Machine-learning estimates, not calculations

ML-estimated r²SCAN+rVV10 predicts that F-43m AlAs(110) on Pna21 BiInO3(100) has a work per unit area to separate the interface into two free surfaces of 1.87 J m⁻².
ML-estimated r²SCAN+rVV10 predicts that SrPd5 (10-10) (P6/mmm) on Be (0001) (P63/mmc) has a work per unit area to separate the interface into two free surfaces of 3.64 J m⁻².
ML-estimated r²SCAN+rVV10 predicts that ZrTe5 (010) (Cmcm) on Y2Si2O7 (110) (C2/m) (remark: this method failed a lab check: work of separation) has a work per unit area to separate the interface into two free surfaces of 0.26 J m⁻².
ML-estimated r²SCAN+rVV10 gives NbB2 (0001) (P6/mmm) on MgSe2 (100) (Pa-3) (remark: this method failed a lab check: work of separation) a work per unit area to separate the interface into two free surfaces of 3.13 J m⁻².
ML-estimated r²SCAN+rVV10 predicts that V3Sn (111) (Pm-3n) on PtSi (100) (Pnma) has a work per unit area to separate the interface into two free surfaces of 4.46 J m⁻².
ML-estimated r²SCAN+rVV10 gives P4/mmm FeNi(100) on P4/mbm Mo3B2(201) a work per unit area to separate the interface into two free surfaces of 4.48 J m⁻².
ML-estimated r²SCAN+rVV10 gives P2/c ZnWO4(110) on F-43m GaAs(110) a work per unit area to separate the interface into two free surfaces of 0.68 J m⁻².
ML-estimated r²SCAN+rVV10 gives Hf3AlN (001) (Cmcm) on Si (111) (Fd-3m) (remark: this method failed a lab check: work of separation) a work per unit area to separate the interface into two free surfaces of 2.98 J m⁻².
ML-estimated r²SCAN+rVV10 gives Os(0001) on LaInO3(100) (orthorhombic perovskite structure) (remark: this method failed a lab check: a work of adhesion's change between two substrates) a reversible work per unit area to separate the interface into two free surfaces of 2.03 J m⁻².
ML-estimated r²SCAN+rVV10 predicts that Pt2Si (112) (I4/mmm) on CdSe (11-20) (P63mc) (remark: this method failed a lab check: work of separation) has a work per unit area to separate the interface into two free surfaces of 1.04 J m⁻².
ML-estimated r²SCAN+rVV10 predicts that Pnma Ni3B(010) on P63/mmc V2AlC(0001) has a work per unit area to separate the interface into two free surfaces of 5.73 J m⁻².
ML-estimated r²SCAN+rVV10 predicts that Hf5Al3N (0001) (P63/mcm) on Cs2TeBr6 (111) (Fm-3m) (remark: this method failed a lab check: work of separation) has a work per unit area to separate the interface into two free surfaces of 1.67 J m⁻².